compound; space group; system; theory; remark; result
tetragonal ordered Sc₄Tl₄Te₁.₂Se₁.₈P; #121; -; ML-r2SCAN meta-GGA; -; shear modulus G 29 GPa
(PbO)₀.₅₃(HfO₂)₀.₄₇ glass; -; -; ML-r²SCAN+rVV10; a learned potential made the glass; elastic modulus (E) 58 GPa
monoclinic Nb₂Ir₃C₂; #12; neutral C vacancy defect, C-rich growth conditions; ML-r2SCAN meta-GGA; -; E_form 0.2 eV
film of InSbS₃(001) on Ca₃AsN(001), fit 2; -; -; ML-r²SCAN+rVV10; this method failed a lab check; work per unit area to separate the interface into two free surfaces 0.9 J/m²
PtTe/ML GeSe contact; -; -; ML-r²SCAN+rVV10; -; work of adhesion W_adh for rigid separation 0.4 J/m²
Pmc21 InGaN2(100) [wurtzite (11-20)] on Pn-3m Cu2O(110), fit 3; -; -; ML-r²SCAN+rVV10 with HSE06 band edges; -; valence band offset Ev(InGaN₂) − Ev(Cu₂O) -0.3 eV
tetragonal Rb₂HgSnO₄; #125; -; ML-r²SCAN+rVV10; -; κL (avg., isotopically pure, 300 K, r2SCAN-BTE) 1.6 W/m·K
hexagonal BaMg₆In₄; #187; -; ML-r2SCAN meta-GGA; -; unscreened plasma frequency 3.7 eV
MgRh₂O₄(111)/CaF₂(110) heterojunction; -; -; ML-r²SCAN+rVV10 with HSE06 band edges; -; valence band offset Ev(MgRh₂O₄) − Ev(CaF₂) 4.2 eV
RbCoPdS3; P21/m; -; ML-r2SCAN meta-GGA; -; electron band mass 1.6 mₑ
amorphous Hf63Al37 oxynitride with 47% N; -; -; ML-r2SCAN meta-GGA; a learned potential made the glass; low-frequency dielectric constant 19
Ge₁₁Si₇Te₈₂ glass; -; -; ML-r²SCAN+D3; a learned potential made the glass; estimated gap without tail states 1.0 eV
amorphous ZrO₂–crystalline TiWN₂ interface; -; -; ML-r2SCAN meta-GGA; a learned potential made the glass; work of adhesion Wad for rigid separation 2.5 J/m²
triclinic Rb₆Sr₅InBr₁₈; #2; (101̄) face; ML-r²SCAN+rVV10; -; surface energy per unit area 0.3 J/m²
monoclinic Ba₅Mg₃Sb₃Te₂F₃₃; #14; -; ML-r2SCAN meta-GGA; -; electron band mass 11 mₑ
Tl(0001)/γ-LiAlO2-type LiAlO₂(100) stack; -; -; ML-r²SCAN+rVV10; this method failed a lab check; reversible work per unit area to separate the interface into two free surfaces 0.4 J/m²